Wherever a method is named below, the value is a machine-learned estimate of what it would give, not a calculation or measurement. Some random noise has been added.

The surrogate r2SCAN functional places the interfacial segregation energy for the Ir/Si(111) heterointerface hosting B at a site normally held by Si (remark: an idealized interface) at -0.52 eV.
When one Ag atom in an interstitial position at the interface of Si(111) with an overlayer of Ir (fcc) (remark: an idealized interface) is treated with surrogate r2SCAN, the interfacial segregation energy is -2.2 eV.
The minimum segregation energy (interface minus semiconductor interior, at the most favourable site) obtained with surrogate r2SCAN for B substituting for Si at the buried interface of a-Zr0.9Y0.1O1.95-covered Si(001) (remark: an idealized interface; a learned potential made the glass) is -0.4 eV.
Surrogate r2SCAN puts the interface segregation energy for B substituting for Ge where ZrNi2Ga meets Ge(110) (remark: an idealized interface) at -0.7 eV.
The surrogate r2SCAN value of the best-site segregation energy (interface minus semiconductor interior) for the ScNiGa2 (relaxed from COD 1522446)/Si(001) interface with an interstitial Sc atom (remark: an idealized interface) is about -2.2 eV.
For the Tm/SiGe(110) heterointerface hosting a single Al atom replacing Si (remark: an idealized interface), the interface segregation energy expected from surrogate r2SCAN is -0.9 eV.
Surrogate r2SCAN puts the energy of segregation (dopant at the optimal interface site minus dopant in the semiconductor) for Ga substituting for Ge at the interface that Ge(111) forms with PtGa2 (fluorite type) (remark: an idealized interface) at 0.0 eV.
The value we adopt for the surrogate r2SCAN segregation energy (negative when the best interface site is more stable than a site inside the semiconductor) of substitutional Sn on the Si site at the interface between ScPd3 (relaxed from COD 1523568) and Si(111) (remark: an idealized interface) is -0.9 eV.
Applied to one Ag atom in an interstitial position at the interface of SiGe3(001) with an overlayer of a-Al0.7Ca0.3O1.35 (remark: an idealized interface; a learned potential made the glass), surrogate r2SCAN gives the best-site segregation energy as -1.5 eV.
In the surrogate r2SCAN description of one Ti atom in an interstitial position at the plane of contact between Co and Ge(110) (remark: an idealized interface), the interface segregation energy is -3.1 eV.
As for Ga on a host lattice site where RhGa meets Si(001) (remark: an idealized interface), the segregation energy (minimum dopant energy over interface sites minus its energy within the semiconductor) with surrogate r2SCAN comes out at -0.98 eV.
At the surrogate r2SCAN level, the interfacial segregation energy for the a-Dy2O3/SiGe(001) heterointerface hosting one Hf atom in an interstitial position (remark: an idealized interface; a learned potential made the glass) is about -6.6 eV.
Q: What is the surrogate r2SCAN solute segregation energy (energy with the dopant at its preferred interface site less that with it in the semiconductor) for the Sb_Si substitutional defect where NiGe meets Si(111) (remark: an idealized interface)? A: about -0.8 eV.
The surrogate r2SCAN result for the segregation energy per atom (most stable interface position minus a position inside the semiconductor) of PdGe on Ge(111) with the Ta interstitial at the interface (remark: an idealized interface) is about -2.38 eV.
Within the surrogate r2SCAN approximation, the energy of segregation (dopant at the optimal interface site minus dopant in the semiconductor) for the N interstitial at the Si(001) face beneath a layer of a-Al2Hf2O7 (remark: an idealized interface; a learned potential made the glass) takes the value -1.25 eV.
The short answer is that the surrogate r2SCAN energy of segregation (dopant at the optimal interface site minus dopant in the semiconductor) for the Cu_i defect where IrO2 meets Si(111) (remark: an idealized interface) is -1.42 eV.
